Estimated by a model fitted to DFT

Formula & Method & Remark & Separation work [J/m2] \\
\hline
Cmcm ScSi(010) on C2/m Ga2O3(100) & ML-r²SCAN+rVV10 & this method failed a lab check: work of separation & 1.25 \\
Pm-3m ScAl3(110) on I4/mmm Sr2TiO4(001) & ML-r²SCAN+rVV10 & this method failed a lab check: work of separation & 1.76 \\
hexagonal NbAu2 (10-10)/cubic Ir (111) interface & ML-r²SCAN+rVV10 & - & 5.66 \\
rock-salt CdO (100)/α-CdP2 (100) interface & ML-r²SCAN+rVV10 & - & 0.78 \\
antiperovskite Sr3BiN (110)/orthorhombic ZnGeN2 (010) interface & ML-r²SCAN+rVV10 & - & 1.36 \\
B2 TiRe (100)/B2 VTc (110) interface & ML-r²SCAN+rVV10 & - & 5.94 \\
I4/mcm Mo2B(101) on Pmmn Ag3Sn(001) & ML-r²SCAN+rVV10 & - & 2.82 \\
ZrSi2-type HfGe2 (001)/trigonal ThCu2P2 (10-11) interface & ML-r²SCAN+rVV10 & this method failed a lab check: work of separation & 1.57 \\
Pm-3n Mo3Ge(110) on P4/mcc NbTe4(100) & ML-r²SCAN+rVV10 & - & 2.7 \\
Pm-3m Sr3SnO(100) on Pm-3n Nb3Au(110) & ML-r²SCAN+rVV10 & - & 2.09 \\
cubic Ni3Ge (111)/hexagonal ZrB2 (0001) interface & ML-r²SCAN+rVV10 & - & 4.74 \\
F-43m TaRuSb(110) on Pnma SnS(100) & ML-r²SCAN+rVV10 & - & 1.26 \\